Estimates from a network trained on simulations for possibly hypothetical materials:

[ML-r2SCAN+rVV10] glassy silicon boron oxynitride (Si₀.₉B₀.₁O₀.₃₃₉N₁.₀₇₄) (remark: a learned potential made the glass): ΔE_f = -1.42 eV per atom
[ML-r2SCAN+rVV10] glassy Zn₀.₆Ga₀.₃₅Si₀.₀₅Ox (remark: a learned potential made the glass): ΔE_f = -1.83 eV per atom
[ML-r2SCAN+rVV10] amorphous In85N10H5 at 2.334 g/cm³ (remark: a learned potential made the glass): ΔE_f = 0.02 eV per atom
[ML-r2SCAN] amorphous Ti61P24Si15 (remark: a learned potential made the glass): ΔE_f = -0.80 eV per atom
[ML-r2SCAN+rVV10] amorphous Si56Zr36Ca8 oxide (remark: a learned potential made the glass): ΔE_f = -3.23 eV per atom
[ML-r2SCAN+rVV10] glassy P₀.₅₂Si₀.₄₈ (density 2.215 g/cm³) (remark: a learned potential made the glass): ΔE_f = 0.05 eV per atom
[ML-r2SCAN+rVV10] amorphous W23H77 at 2.033 g/cm³ (remark: a learned potential made the glass): ΔE_f = 0.03 eV per atom
[ML-r2SCAN+rVV10] glassy Al₀.₄₈Y₀.₃₅Ta₀.₁₇Ox (remark: a learned potential made the glass): ΔE_f = -3.44 eV per atom